Properties predicted by machine learning for possibly hypothetical materials

Crystal, Functional, Remark, Result
P63/mmc MoSe2(0001) on R-3c Al2O3(01-12), ML-r²SCAN+rVV10 with HSE06 band edges, -, VBO (MoSe2 − Al2O3) 2.71 eV
ZnSiN2(120) on RuGe(100), ML-r²SCAN+rVV10 with HSE06 band edges, -, VBO (ZnSiN2 − RuGe) -1.94 eV
Na2O(111) on BaS(100), ML-r²SCAN+rVV10 with HSE06 band edges, -, VBO (Na2O − BaS) -0.12 eV
"KMgF3(100) on Ca3Ti2O7(100), fit 2", ML-r²SCAN+rVV10 with HSE06 band edges, -, VBO (KMgF3 − Ca3Ti2O7) -3.34 eV
hexagonal Si3N4(0001) on Si2N2O(100), ML-r²SCAN+rVV10 with HSE06 band edges, -, VBO (Si3N4 − Si2N2O) 0.90 eV
Ca3SnO(100) on CuGaS2(110), ML-r²SCAN+rVV10 with HSE06 band edges, -, VBO (Ca3SnO − CuGaS2) 1.91 eV
"trigonal La2O3(0001) on BaSnO3(100), fit 2", ML-r²SCAN+rVV10 with HSE06 band edges, -, VBO (La2O3 − BaSnO3) 0.58 eV
P-3m1 CaCd2As2(0001) on R-3 La4Ti3O12(10-14), ML-r²SCAN+rVV10 with HSE06 band edges, -, VBO (CaCd2As2 − La4Ti3O12) 3.11 eV
AgGaS2(101) on YTaO4(001), ML-r²SCAN+rVV10 with HSE06 band edges, -, VBO (AgGaS2 − YTaO4) 2.84 eV
CaCN2(01-12) on MgTe(11-20), ML-r²SCAN+rVV10 with HSE06 band edges, -, VBO (CaCN2 − MgTe) -0.94 eV
R-3m B6O(01-12) on I41/a SrMoO4(001), ML-r²SCAN+rVV10 with HSE06 band edges, -, VBO (B6O − SrMoO4) 3.31 eV
CaAl4O7(11-1) on InP(110), ML-r²SCAN+rVV10 with HSE06 band edges, -, VBO (CaAl4O7 − InP) -2.40 eV
"Sr3V2O8(0001) on InP(100), fit 2", ML-r²SCAN+rVV10 with HSE06 band edges, -, VBO (Sr3V2O8 − InP) -3.03 eV
KDyS2(10-14) on AgInO2(11-20), ML-r²SCAN+rVV10 with HSE06 band edges, 4f levels left out, VBO (KDyS2 − AgInO2) 0.30 eV
MgCl2(0001) on CuInSe2(110), ML-r²SCAN+rVV10 with HSE06 band edges, -, VBO (MgCl2 − CuInSe2) -3.52 eV
SnS2(0001) on GaSb(110), ML-r²SCAN+rVV10 with HSE06 band edges, -, VBO (SnS2 − GaSb) -2.15 eV
monoclinic BiVO4(110) on OsSi(100), ML-r²SCAN+rVV10 with HSE06 band edges, -, VBO (BiVO4 − OsSi) -2.57 eV
Aem2 Bi2TeO5(100) on P42/mnm GeO2(100), ML-r²SCAN+rVV10 with HSE06 band edges, -, VBO (Bi2TeO5 − GeO2) 2.12 eV
Mg3Nb6O11(11-20) on HgRh2O4(100) (Fd-3m), ML-r²SCAN+rVV10 with HSE06 band edges, -, VBO (Mg3Nb6O11 − HgRh2O4) 0.75 eV
MgF2(100) on ZnGa2O4(100), ML-r²SCAN+rVV10 with HSE06 band edges, -, VBO (MgF2 − ZnGa2O4) -2.28 eV
K3AuO(110) on hexagonal MoTe2(0001), ML-r²SCAN+rVV10 with HSE06 band edges, -, VBO (K3AuO − MoTe2) 0.49 eV
CdTe(100) on BaZnO2(0001), ML-r²SCAN+rVV10 with HSE06 band edges, -, VBO (CdTe − BaZnO2) 1.31 eV
F-43m ZnSe(110) on P4/nmm SrTiN2(001), ML-r²SCAN+rVV10 with HSE06 band edges, -, VBO (ZnSe − SrTiN2) -0.95 eV
MgSe(100) on Bi2O2Se(103), ML-r²SCAN+rVV10 with HSE06 band edges, -, VBO (MgSe − Bi2O2Se) 0.26 eV